Learned estimates of DFT results for real and hypothetical materials (not first-principles results):

Ag(111) on Nb2O5(110) | ML-r²SCAN+rVV10 with HSE06 band edges | electron barrier 1.27 eV
Rb2CdH4 (space group I4/mmm), Rb interstitial | ML-r²SCAN with HSE06 band edges (remark: further charges may be stable) | transition level above valence band (+1/0) 3.49 eV
Fm-3m Xe(111) on Ia-3 Lu2O3(110) | ML-r²SCAN+rVV10 (remark: this method failed a lab check) | work of separation 0.21 J/m²
NiGe(101) [Pnma]/Y3Ge5(001) [Fdd2] stack | ML-r²SCAN+rVV10 (remark: this method failed a lab check) | work of separation 2.46 J/m²
C2/m Ni3Sn4(001) on Im-3m Cr(100) | ML-r²SCAN+rVV10 (remark: this method failed a lab check) | work of separation 2.70 J/m²
LaMg6Ga3IrSe6 (space group R-3) | ML-DFT-r2SCAN | electronic permittivity by r2SCAN 9.7
Pt3CuAs (space group P21/m) | ML-DFT-r2SCAN | estimated band gap 0.00 eV
Ag6Au5Zn (space group Immm) | ML-DFT-r2SCAN | bulk modulus 125 GPa
Sr2Ge (space group Fm-3m), (111) surface plane | ML-DFT-r2SCAN | ionization energy 2.44 eV
InGaAs2(001) contacted by TaPd3 | ML-r²SCAN with HSE06 band edges (remark: this method failed a lab check) | electron barrier 0.02 eV
amorphous Te47Sb35As18 | ML-r²SCAN+rVV10 (remark: a learned potential made the glass) | Young's modulus 22.2 GPa
amorphous Hf56Si26Al11Y7 oxide | ML-r²SCAN+rVV10 (remark: a learned potential made the glass) | formation energy -3.47 eV/atom
LiHo3Se4 (space group I4/mmm) | ML-DFT-r2SCAN | bulk modulus 74 GPa
Y2GaAs (space group Cmcm), (010) surface plane | ML-DFT-r2SCAN | work function 3.70 eV
amorphous Si68Mo32 oxynitride with 15% N | ML-r²SCAN+rVV10 (remark: a learned potential made the glass) | formation energy -2.48 eV/atom
junction between Zn0.3125Cd0.6875Se and In0.875Ga0.125P0.75Sb0.25 (substrate: InP(001)) | ML-HSE06 + SOC (remark: this method failed a lab check) | electron barrier from the first layer into the second 0.11 eV
Li7Nb7WO24 (space group Cm), (10-1) surface | ML-DFT-r2SCAN | surface energy 0.93 J/m2
amorphous La0.36Si0.35Al0.27Mg0.02O1.01N0.43 | ML-DFT-r2SCAN (remark: a learned potential made the glass) | estimated gap with tail states 3.10 eV
Cu3S4 (space group C2/m) | ML-DFT-r2SCAN | energy of formation -0.16 eV/atom
CuV2O6 (space group P2/c), (10-1) surface plane | an ML model of the study of adsorption in HSE06+D4 (starting from r²SCAN+rVV10's structures) | adsorption energy of H2O by HSE06+D4 -0.66 eV
RbTmS2 (space group R-3m), (10-14) surface plane, from the bulk band edges | ML-DFT-HSE06 (remark: 4f levels left out) | ionization energy 5.15 eV
amorphous Si59B24Zr17 oxynitride with 43% N | ML-r²SCAN+rVV10 (remark: a learned potential made the glass) | formation energy -2.10 eV/atom
Sn22H24Li4O8 (space group P-1) | ML-r²SCAN+rVV10 | hole mass 0.92 m_e
junction between InAs and In0.375Ga0.625As (substrate: InP(001)) | ML-HSE06 + SOC (remark: this method failed a lab check) | electron barrier from the first layer into the second 0.18 eV
Si(110) contacted by FeGe | ML-DFT-r2SCAN | interface energy 1.30 J/m²
junction between Hg0.0625Zn0.75Cd0.1875S0.75Te0.25 and GaAs0.5P0.5 (substrate: GaAs(001)) | ML-HSE06 + SOC (remark: this method failed a lab check) | hole barrier from the first layer into the second -0.49 eV
SbI3(0001) [R-3]/Sr2TiO4(001) [I4/mmm] stack | ML-r²SCAN+rVV10 with HSE06 band edges | valence offset (film less substrate) -1.06 eV
junction between KTaO3 and LaAl0.5Y0.5O3 (substrate: SrTiO3(001)) | an ML model of a dielectric-dependent hybrid + SOC (remark: this method failed a lab check) | hole barrier from the first layer into the second -0.09 eV
junction between Si0.21875Ge0.65625Sn0.125 and Si0.9375Ge0.0625 (substrate: Si(110)) | ML-HSE06 + SOC (remark: this method failed a lab check) | hole barrier from the first layer into the second 1.07 eV
CoBe3 (space group P63/mmc), (11-20) surface plane | ML-DFT-r2SCAN | work function 4.65 eV
Cs3Sc4SbTe6Se4 (space group C2), (100) surface | ML-r²SCAN+rVV10 | ionization energy 3.99 eV
amorphous Se48Ta33Y19 | ML-r²SCAN+rVV10 (remark: a learned potential made the glass) | Young's modulus 69 GPa